ML-r2SCAN+rVV10 predicts that As6 Ge1 Te8 Y16 Zn1 [P1, triclinic] has a G-modulus of 43.8 GPa.
ML-r2SCAN+rVV10 predicts that C6H2ClLi2N9 [P1, triclinic] has a hole effective mass of 8.7 m₀.
ML-r2SCAN+rVV10 predicts that the (123) surface of Sc5Pd6Ga [Immm] has a surface energy per unit area of 1.48 J/m^2.
ML-r2SCAN+rVV10 with HSE06 band edges gives bismuth incorporated on the sulfur sublattice in Al1 La1 S3 [Pna21, orthorhombic] (optimal growth conditions for forming the defect) (remark: further charges may be stable) a defect formation energy with E_F halfway between the VBM and CBM of 1.78 eV.
ML-r2SCAN+rVV10 with HSE06 band edges gives cubic perovskite RbGeI3 (110) deposited on orthorhombic perovskite YScO3 (001) a VBO (RbGeI3 − YScO3) of 2.71 eV.
ML-r2SCAN gives As1 Er1 O4 [I41/amd, tetragonal] a static dielectric constant of 9.4.
ML-r2SCAN+U predicts that Dy5 Mo2 O12 [C2, monoclinic] has a hole effective mass of 9.6 m₀.
ML-r2SCAN predicts that ordered CaGa0.5In2.5 [I4/mmm, tetragonal] has an unscreened plasma frequency of 6.55 eV.
ML-HSE06 gives SmO(OH) [P21/m] a high-frequency dielectric constant of 3.43.
ML-r2SCAN+rVV10 predicts that the (001) surface plane of yttrium niobate (YNbO4) [I41/a, tetragonal] has a valence band maximum below the vacuum level of 7.60 eV.
ML-r2SCAN+rVV10 with HSE06 band edges predicts that TiSi2 (001) (Fddd) deposited on rhombohedral B6P (10-11) (remark: this method failed a lab check) has an n-type Schottky barrier height of 1.39 eV.
ML-r2SCAN predicts that Ba1 Bi3 C3 Ca2 F3 O12 [Pca21, orthorhombic] has a hole effective mass of 2.91 m₀.
ML-BEEF-vdW, on RPBE's structures predicts that the (112) surface plane of Ga4 Ir3 La2 Pt1 [P-4m2, tetragonal] has a ΔE_CO* (BEEF-vdW) of -1.90 eV.
ML-HSE06 gives K3LaBr3Cl3 [R3] a predicted E_gap of 5.98 eV.
ML-r2SCAN gives Cu12 Ge1 Ni15 Pt7 [Cm, monoclinic] an E_form of -0.06 eV atom⁻¹.
ML-r2SCAN predicts that Ca1 Mg1 Pd2 Zn1 [Cmmm, orthorhombic] has a G-modulus of 27.1 GPa.
ML-HSE06+D3 gives Sb2 Se5 Sn2 [P-3m1, trigonal] a predicted E_gap of 0.13 eV.
ML-r2SCAN+U predicts that B8 C7 Te24 [R-3, rhombohedral] has a compression modulus of 18.7 GPa.
ML-r2SCAN+rVV10 predicts that the (10-13) surface of Li2AtBr [P3m1] has a valence band maximum below the vacuum level of 6.21 eV.
ML-r2SCAN+rVV10 gives Cd2 Mg6 Se9 Zn1 [C2/c, monoclinic] (remark: without LO-TO splitting) a highest optical phonon frequency at Γ of 310 cm^-1.
ML-r2SCAN gives SrO2 [Pa-3] a high-frequency dielectric constant of 2.86.
ML-r2SCAN with HSE06 band edges gives vanadium on the cadmium site in cadmium pyrovanadate (Cd2V2O7) [P-1, triclinic] (optimal growth conditions for forming the defect) (remark: further charges may be stable) a defect formation energy with E_F halfway between the VBM and CBM of -0.38 eV.
ML-r2SCAN on a learned potential's paths predicts that Ga migration by the interstitial mechanism in Sr2NiGa10 [I4/mmm] (path: the easiest) has a barrier height for migration of 0.39 eV.
ML-r2SCAN with HSE06 band edges predicts that barium on the cadmium site in Ba2 Cd1 O6 W1 [Fm-3m, cubic] (optimal growth conditions for forming the defect) (remark: further charges may be stable) has a defect formation energy with E_F halfway between the VBM and CBM of 2.60 eV.